Properties predicted by machine learning for possibly hypothetical materials:

We ran ML-r2SCAN meta-GGA on K3NdAs2S8 (C2/c) and found that its static dielectric constant is 9.
When Fe4GeO8 (No. 12) is calculated with ML-r²SCAN and HSE06, the static dielectric constant is 14.